Surrogate-model predictions

ML-r2SCAN+rVV10 predicts that Pnnm Ti2Se(100) on Fm-3m Ac(111) has an interface separation energy of 2.13 J/m2. ML-r2SCAN+rVV10 predicts that Bi₄Se₃ (0001) (R-3m) on an AlSb (111)B (F-43m) substrate (remark: this method failed a lab check: work of separation) has an interface separation energy of 0.48 J/m2. ML-r2SCAN+rVV10 gives Cmcm SrSn(001) on P63/mmc AlTi4N3(0001) an interface separation energy of 2.13 J/m2. ML-r2SCAN+rVV10 gives P63/mmc Ta3AlC2(0001) on P42/mnm RuO2(100) an interface separation energy of 4.92 J/m2. ML-r2SCAN+rVV10 gives P4/mmm BaNb4O6(001) on Fdd2 Sr3P4(110) (remark: this method failed a lab check: work of separation) an interface separation energy of 1.15 J/m2. ML-r2SCAN+rVV10 predicts that PtTe₂ (0001) (P-3m1) on an YSF (0001) (P6₃/mmc) substrate (remark: this method failed a lab check: work of separation) has an interface separation energy of 0.38 J/m2. ML-r2SCAN+rVV10 predicts that GaSb (110) (F-43m) on an As₂Te₃ (201) (C2/m) substrate has an interface separation energy of 0.28 J/m2. ML-r2SCAN+rVV10 gives Os (0001) (P6₃/mmc) on a C (110) (Fd-3m) substrate (remark: this method failed a lab check: work of separation) an interface separation energy of 4.9 J/m2. ML-r2SCAN+rVV10 gives Ti₂InN (0001) (P6₃/mmc) on a WC (10-11) (P-6m2) substrate an interface separation energy of 5.15 J/m2. ML-r2SCAN+rVV10 gives Os(0001) on Si-ended La2SiO5(010) (X1 oxyorthosilicate structure) (remark: this method failed a lab check: a work of adhesion's change between two substrates) a work of interfacial separation per unit area of 1.14 J/m2. ML-r2SCAN+rVV10 gives Fd-3m HfW2(111) on Pm-3m YbIn(111) an interface separation energy of 4.08 J/m2. ML-r2SCAN+rVV10 gives P21/m TaSe3(10-1) on Pm-3m VTc(111) an interface separation energy of 2.33 J/m2.